Surrogate-model predictions

monoclinic HfO2, nearest-neighbour configuration of C at an interstitial site and the W_Hf substitutional defect / ML-estimated HSE06 (remark: shallow levels aren't counted) / thermodynamic +6/+5 level above the valence band 1.83 eV
wurtzite GaN, complex of Mo substituting for Ga and a H atom at an interstitial site / ML-HSE06 (remark: shallow levels aren't counted) / +1/0 level, VBM-referenced 2.47 eV
α-Al2O3, Ag on Al's site next to Y on Al's site / surrogate HSE06 (remark: shallow levels aren't counted) / 0/-1 thermodynamic level (from VBM) 1.41 eV
h-BN (P63/mmc), Ge_B-Mg_B complex / ML-predicted HSE06 (remark: shallow levels aren't counted) / +2/+1 level relative to the VBM 0.26 eV